Machine-learning estimates, not calculations

## 2H-tungsten disulphide, Al(W)-F(i)
ML-HSE results
association energy ((Al(W)-F(i))³⁻ formed from Al(W)²⁻ + F(i)⁻, > 0 is attractive): -0.66 eV

## elemental silicon, Co(i)-F(i)
ML-predicted HSE results
association energy ((Co(i)-F(i))²⁺ formed from Co(i)⁺ + F(i)⁺, > 0 is attractive): -0.14 eV

## gallium(III) arsenide, B(Ga)-P(As)
ML-predicted HSE results
association energy (p-type limit, E_F = E_v, > 0 is attractive): -0.12 eV

## carbon [No. 227], migration of the copper interstitial, diamond-cubic, q = -1
surrogate HSE results
migration barrier: 2.44 eV

## corundum (aluminium oxide), silicon incorporated on the oxygen sublattice adjacent to an interstitial vanadium atom
surrogate HSE results
association energy ((Si(O)-vanadium(i))³⁺ formed from Si(O)⁺ + vanadium(i)²⁺, > 0 is attractive): 1.23 eV

## carborundum [No. 216], migration of the Zn(C)–v(C) pair, 3C, q = -4
ML-HSE results
migration barrier: 4.9 eV

## ferroelectric orthorhombic hafnium dioxide, Li(Hf)-Lu(Hf)
surrogate HSE results
association energy ((Li(Hf)-Lu(Hf))⁰ formed from Li(Hf)⁺ + Lu(Hf)⁻, > 0 is attractive): 0.96 eV

## monoclinic zirconium oxide [No. 14], Ta(Zr)-Li(i)
ML-estimated HSE results
remark: shallow levels aren't counted
(2+/+) double donor level above the valence band: 4.33 eV

## gallium(III) nitride, Be(Ga)-Y(Ga)
ML-estimated HSE results
association energy ((Be(Ga)-Y(Ga))⁻ formed from Be(Ga)⁻ + Y(Ga)⁰, > 0 is attractive): 0.2 eV

## cubic yttrium(III) oxide [No. 206], v(O)-Cu(i)
surrogate HSE results
remark: shallow levels aren't counted
(+/0) donor level below the conduction band: 0.76 eV

## cadmium(II) telluride, Sn(Cd)-Ni(i)
ML-predicted HSE results
association energy ((Sn(Cd)-Ni(i))⁰ formed from Sn(Cd)⁰ + Ni(i)⁰, > 0 is attractive): 0.34 eV

## beta-Ga2O3 [C2/m], Sc on Ga's site next to interstitial Be
ML-HSE results
association energy ((Sc(Ga)-Be(i))²⁺ formed from Sc(Ga)⁰ + Be(i)²⁺, > 0 is attractive): 0.07 eV

## aluminium nitride, W(Al)-v(Al)
surrogate HSE results
remark: shallow levels aren't counted
(3+/2+) triple donor level above the valence band: 0.16 eV

## zinc(II) oxide, Cl(O)-In(Zn)
ML-estimated HSE results
association energy ((Cl(O)-In(Zn))²⁺ formed from Cl(O)⁺ + In(Zn)⁺, > 0 is attractive): -0.79 eV

## aluminium arsenide, migration of the Sr(Al)–v(Al) pair, q = -4
ML-predicted r²SCAN results
migration barrier: 2.39 eV

## zinc-blende SiGe, F(Ge)-I(Ge), an ordered alloy
ML-estimated HSE results
association energy (neutral defects, > 0 is attractive): 1.99 eV

## h-boron nitride, Ca(B)-O(i)
ML-HSE results
association energy (n-type limit, E_F = E_c, > 0 is attractive): 0.03 eV

## indium gallium zinc oxide [No. 10], La(Ga)-Si(Ga), an ordered alloy
estimated HSE results
association energy (neutral defects, > 0 is attractive): 0.24 eV

## hafnium orthosilicate [No. 141], N(O)-Ti(Hf)
ML-HSE results
remark: shallow levels aren't counted
(2-/3-) triple acceptor level above the valence band: 6.87 eV

## zinc telluride, migration of the S(Te)–v(Te) pair, q = 0
ML-r²SCAN results
migration barrier: 1.93 eV

## α-quartz silicon dioxide, Cd(Si)-v(O)
ML-HSE results
remark: shallow levels aren't counted
(-/2-) double acceptor level above the valence band: 5.13 eV

## zinc(II) sulfide [No. 216], migration of the Ni(Zn)–v(Zn) pair, zinc-blende, q = -3
ML-predicted r²SCAN results
migration barrier: 1.32 eV

## hexagonal lanthanum(III) oxide, Hf(La)-Sn(La)
ML-predicted HSE results
association energy (n-type limit, E_F = E_c, > 0 is attractive): 0.38 eV